Machine-learned estimates follow: all values approximate what the named method would give, and none is a calculation or measurement. Some random noise has been added.

With the ML-estimated r2SCAN functional, the interfacial work of separation for the TiN(001)-on-Ti-ended Ti3AlC2(0001) (312 MAX structure) interface carrying O impurities at 8.2e14 cm⁻² (remark: not checked against measurements) works out to 1.0 J/m2.
Evaluating the relaxed separation energy per unit area for B-ended HfB2(0001) (aluminium diboride structure) covered first with C at a dose of 5.0e14 cm^-2 and then with Sc(0001) (remark: this method has passed no lab check, and failed one on pairs that react) with ML-estimated r2SCAN+rVV10 gives about 4.6 J/m2.
Based on ML-estimated r2SCAN+rVV10, the relaxed film-substrate work of separation for an overlayer of CuAu(101) on C49-type TiSi2(010) with 1/3 ML of O at the buried interface (remark: this method has passed no lab check, and failed one on pairs that react) is estimated at about 1.6 J/m².
Next is the W(110)/polar orthorhombic hafnia-type HfO2(210) junction incorporating Si at a coverage of 0.47 ML (remark: not checked against measurements), where ML-estimated r2SCAN puts the work of separation (relaxed, with the impurity staying on whichever surface gives the lower energy) at 1.1 J/m2.
For a layer of Au(111) on a substrate of BeO(11-20) (wurtzite structure) with 2.0e14 atoms/cm² of B sandwiched between them (remark: this method failed a lab check: a work of adhesion's change between two substrates), the ML-estimated r2SCAN+rVV10 relaxed separation energy per unit area is about 0.58 J/m2.
For Pt(001) in contact with α-cristobalite-type SiO2(101) across an interface containing 4.1 H atoms per square nanometre (remark: not checked against measurements), we find the ML-estimated r2SCAN interfacial work of separation (both surfaces relaxed, impurity retained by the one that binds it more strongly) to be 0.1 J/m².
Note that the ML-estimated r2SCAN separation energy per unit area (after relaxation, impurity kept on the side that minimizes the energy) for an overlayer of Rh(001) on ThO2(111) (fluorite structure) with 7.4e14 atoms/cm² of N at the buried interface (remark: not checked against measurements) is 0.53 J/m².
The entry for the Au(001)/rock salt-type TaC(001) stack with 1.22 ML of C between the layers (remark: this method has passed no lab check, and failed one on pairs that react) records the ML-estimated r2SCAN+rVV10 relaxed adhesion energy (work per area to split the interface, minimized over which surface keeps the impurity) as about 1.47 J/m2.
Density functional theory with ML-estimated r2SCAN+rVV10 puts the relaxed separation work for an overlayer of Rh(001) on Ga2O3(100) (β-gallia structure) with a sheet density of 7.1e14 S atoms per cm² at the buried interface (remark: this method failed a lab check: a work of adhesion's change between two substrates) at 0.4 J/m2.
Turning to La(111)/HfC(001) (rock salt structure) with 1.2e15 atoms/cm² of S between film and substrate (remark: not checked against measurements), the ML-estimated r2SCAN work of separation (relaxed, with the impurity staying on whichever surface gives the lower energy) amounts to about 0.35 J/m2.
Within ML-estimated r2SCAN+rVV10, the work of separation (relaxed, with the impurity staying on whichever surface gives the lower energy) for the Bi(0001)-on-MnP-type NiSi(111) interface carrying 5.3 atoms of Cl per square nanometre (remark: this method has passed no lab check, and failed one on pairs that react) comes to 0.30 J/m².
The entry for Ta(110)/Fe2P-type Pd2Si(10-11) with Zr at a coverage of 2/3 ML between film and substrate (remark: not checked against measurements) records the ML-estimated r2SCAN relaxed work of separation (impurity left on the energetically preferred surface) as 3.5 J/m2.
Our ML-estimated r2SCAN+rVV10 estimate of the interfacial work of separation for a layer of Ru(0001) on a substrate of BaSO4(100) (baryte structure) with 3.2e14 atoms/cm² of Cl sandwiched between them (remark: this method failed a lab check: a work of adhesion's change between two substrates) is 0.6 J/m2.
The ML-estimated r2SCAN+rVV10 number for the work of adhesion (energy per area to part the interface into relaxed surfaces, leaving the impurity where the energy is lower) of Sb(0001) on MnP-type NiSi(111) with an amount of Cr equivalent to 2.14 ML trapped beneath the film (remark: this method has passed no lab check, and failed one on pairs that react) is 2.7 J/m².
For TiN(001) in contact with VB(111) (CrB structure) across an interface containing 4.8 atoms/nm² of H (remark: this method has passed no lab check, and failed one on pairs that react), ML-estimated r2SCAN+rVV10 gives the relaxed work of separation (impurity left on the energetically preferred surface) as 1.35 J/m².
Using ML-estimated r2SCAN+rVV10, we find that the film-substrate work of separation (including relaxation, with the impurity remaining on the surface where it is more stable) for the Al(001)/cubic perovskite-type SrVO3(110) stack with H at a coverage of 0.19 ML between the layers (remark: this method has passed no lab check, and failed one on pairs that react) is 1.4 J/m2.
The ML-estimated r2SCAN+rVV10 functional places the relaxed separation work for Ag(111) deposited over 1/4 ML of C on α-cristobalite-type SiO2(101) (remark: this method failed a lab check: a work of adhesion's change between two substrates) at 0.7 J/m2.
ML-estimated r2SCAN+rVV10 puts the film-substrate work of separation (including relaxation, with the impurity remaining on the surface where it is more stable) for the Ru(0001)/B-ended NbB2(0001) (aluminium diboride structure) boundary decorated with F at 0.56 monolayer coverage (remark: this method has passed no lab check, and failed one on pairs that react) at 0.7 J/m2.
